Surrogate-model predictions

surrogate r²SCAN+rVV10 gives cubic YPd3(111) deposited on tetragonal Nb5Si3(101) a work of separation of 3.36 J/m².
surrogate r²SCAN+rVV10 predicts that Chevrel-phase Mo3Te4(10-11) deposited on ε-ZnO2H2(001) (remark: this method failed a lab check: work of separation) has a work of separation of 0.79 J/m².
surrogate r²SCAN+rVV10 predicts that a film of Rh(001) on TiB(101) (FeB type) (remark: this method has passed no lab check, and failed one on pairs that react) has a work of separation of 5.33 J/m².
surrogate r²SCAN+rVV10 predicts that tetragonal Ta2Ni(101) deposited on trigonal BaMg2P2(0001) (remark: this method failed a lab check: work of separation) has a work of separation of 2.99 J/m².
surrogate r²SCAN+rVV10 predicts that orthorhombic CrB(010) deposited on cubic SrZrO3(110) (remark: this method failed a lab check: work of separation) has a work of separation of 1.99 J/m².
surrogate r²SCAN+rVV10 gives orthorhombic V3B4(112) deposited on tetragonal BaWO4(101) (remark: this method failed a lab check: work of separation) a work of separation of 0.7 J/m².
surrogate r²SCAN+rVV10 predicts that hexagonal La(0001) deposited on trigonal IrGe4(0001) has a work of separation of 3.13 J/m².
surrogate r²SCAN+rVV10 gives bcc Cs(100) deposited on cubic CsHgF3(100) (remark: this method failed a lab check: work of separation) a work of separation of 2.26 J/m².
surrogate r²SCAN+rVV10 predicts that orthorhombic Fe3C(010) deposited on C15 YNi2(110) has a work of separation of 3.97 J/m².
surrogate r²SCAN+rVV10 gives fcc Pd(111) deposited on trigonal GeO2(10-11) (remark: this method failed a lab check: work of separation) a work of separation of 2.13 J/m².
surrogate r²SCAN+rVV10 predicts that cubic LaMg(110) deposited on cubic SrTiO3(100) (remark: this method failed a lab check: work of separation) has a work of separation of 2.2 J/m².
surrogate r²SCAN+rVV10 predicts that orthorhombic CoB(210) deposited on C15 YPt2(110) has a work of separation of 3.41 J/m².